These calculated values have been blurred a little, so none is exact

approximate DFT-HSE06 gives the $\mathrm{Cu_{Ga}}$-$\mathrm{C_{As}}$ associate in zinc blende gallium arsenide in No. 216 (remark: C_As–Cu_Ga(0) may not be converged) an E$_{bind}$ (energy cost of separating the pair) for $\mathrm{C_{As}}$[1−] + $\mathrm{Cu_{Ga}}$[0] + h⁺ → ($\mathrm{C_{As}}$-$\mathrm{Cu_{Ga}}$)[0] of 0.59 eV.

approximate DFT-HSE06 gives the $\mathrm{V_{B}}$-$\mathrm{C_{B}}$ associate in c-boron nitride an E$_{bind}$ (energy cost of separating the pair) for $\mathrm{C_{B}}$[1+] + $\mathrm{V_{B}}$[0] → ($\mathrm{C_{B}}$-$\mathrm{V_{B}}$)[1+] of 0.39 eV.